# Values estimated by a neural network for real and hypothetical materials (not simulated directly)

* InGaAsP [No. 25]: ML-r2SCAN+rVV10 shifted to the HSE06 gap refractive index at 589 nm (along c) 3.64
* CsRb2BO3 [No. 59]: ML-r2SCAN shifted to the HSE06 gap refractive index at 589 nm (along c) 1.66
* KPH4 [No. 63]: ML-r2SCAN shifted to the HSE06 gap refractive index at 589 nm (along c) 1.74
* ZrO(NO3)2 [P21]: ML-r2SCAN+rVV10 shifted to the HSE06 gap refractive index at 589 nm (along c) 1.74
* strontium orthosilicate [No. 122]: ML-r2SCAN shifted to the HSE06 gap refractive index at 589 nm (along c) 1.71
* Ca6Pd3PtO12 [P-1]: ML-r2SCAN shifted to the HSE06 gap refractive index at 589 nm (along c) 2.48
* Cs2ZrCl5Br [No. 107]: ML-r2SCAN+rVV10 shifted to the HSE06 gap refractive index at 589 nm (along c) 1.84
* Tl2SnBrF5 [No. 107]: ML-r2SCAN+rVV10 shifted to the HSE06 gap refractive index at 589 nm (along c) 1.84
* SbMoF5 [No. 15]: ML-r2SCAN+U shifted to the HSE06 gap refractive index at 589 nm (along c) 1.79
* Na2Np2O5Br2 [No. 173]: ML-r2SCAN shifted to the HSE06 gap + spin-orbit coupling refractive index at 589 nm (along c) 1.93
* CsLaSeS [R3m]: ML-r2SCAN+rVV10 shifted to the HSE06 gap refractive index at 589 nm (along c) 2.25
* C14H18N4 [No. 7]: ML-r2SCAN+rVV10 shifted to the HSE06 gap refractive index at 589 nm (along c) 1.85
* NdYO2(CN2) [No. 156]: ML-r2SCAN shifted to the HSE06 gap refractive index at 589 nm (along c) 2.18
* TlBiCoBr6 [No. 149]: ML-r2SCAN+U+rVV10 shifted to the HSE06 gap refractive index at 589 nm (along c) 2.20
* ordered Bi2S1.5Se1.5 [No. 8]: ML-r2SCAN+rVV10 shifted to the HSE06 gap refractive index at 589 nm (along c) 4.67
* Nb5Te2Br8 [C2/m]: ML-r2SCAN shifted to the HSE06 gap refractive index at 589 nm (along c) 2.84
* Na2MgZrO4 [I-4m2]: ML-r2SCAN+U shifted to the HSE06 gap refractive index at 589 nm (along c) 1.83
* Hf2TeS6 [No. 12]: ML-r2SCAN+rVV10 shifted to the HSE06 gap refractive index at 589 nm (along c) 3.50
* RaSr2(PO4)2 [No. 166]: ML-r2SCAN shifted to the HSE06 gap refractive index at 589 nm (along c) 1.74
* CsBiZn2Cl8 [No. 148]: ML-r2SCAN+rVV10 shifted to the HSE06 gap refractive index at 589 nm (along c) 1.94
* Ba3SbAs [No. 59]: ML-r2SCAN+rVV10 shifted to the HSE06 gap refractive index at 589 nm (along c) 3.67
* NaLuCl4 [No. 88]: ML-r2SCAN shifted to the HSE06 gap refractive index at 589 nm (along c) 1.79
* ScMn7V6O24 [No. 8]: ML-r2SCAN+U+rVV10 shifted to the HSE06 gap refractive index at 589 nm (along c) 2.51
* BaCdGeSe4 [Ama2]: ML-r2SCAN+rVV10 shifted to the HSE06 gap refractive index at 589 nm (along c) 2.74
* Na8P2S [No. 71]: ML-r2SCAN shifted to the HSE06 gap refractive index at 589 nm (along c) 2.74
* Ca2ZnBN3 [No. 194]: ML-r2SCAN shifted to the HSE06 gap refractive index at 589 nm (along c) 2.36
* FrBiSnBr6 [P312]: ML-r2SCAN+rVV10 shifted to the HSE06 gap refractive index at 589 nm (along c) 2.09
* C7H6N2S3 [No. 146]: ML-r2SCAN+rVV10 shifted to the HSE06 gap refractive index at 589 nm (along c) 2.09
* Cs2K3AuSb2 [R-3m]: ML-r2SCAN+rVV10 shifted to the HSE06 gap refractive index at 589 nm (along c) 4.39
* Sr2PN3 [Cmce]: ML-r2SCAN shifted to the HSE06 gap refractive index at 589 nm (along c) 2.21
* WMoO6 [R3m]: ML-r2SCAN shifted to the HSE06 gap refractive index at 589 nm (along c) 2.35
* Ca6ZnFeO8 [No. 65]: ML-r2SCAN+U shifted to the HSE06 gap refractive index at 589 nm (along c) 1.95